Task: estimate the ML-r²SCAN result for Sn₄AuPd₃Th₂ in P-43m, #215.
Answer: predicted band gap 0.0 eV

Task: estimate the ML-r2SCAN+rVV10 with HSE06 band edges result for 1L-SnSe supported on Pd (110) (remark: this method failed a lab check).
Answer: electron barrier 0.7 eV

Q: What does ML-r2SCAN+U give for WZn₃O₆ in R3, #146?
A: The formation energy is -1.9 eV/atom.

Q: What does ML-r²SCAN give for a PdNi(01-12) slab in R-3m, #166?
A: The work function is 4.9 eV.

Task: estimate the ML-r2SCAN, quasi-harmonic to first order result for Pt₄Ni₆Cu₅Al₃Mg₂ in P-3m1, #164.
Answer: mean linear thermal expansion at 300 K by r2SCAN 12 10⁻⁶/K

Q: What does ML-r2SCAN with HSE06 band edges give for the AlGaN₂ (10-10)–Zr₂Ga interface (remark: this method failed a lab check)?
A: The electron barrier is 1.5 eV.

Q: What does ML-r2SCAN+rVV10 give for 1L-BiOI supported on AuIn₂ (111)?
A: The unrelaxed work of separation is 0.3 J/m².

Q: What does ML-r2SCAN with HSE06 band edges give for the c-BN (110)–YPt₂ interface (remark: this method failed a lab check)?
A: The electron barrier is 2.5 eV.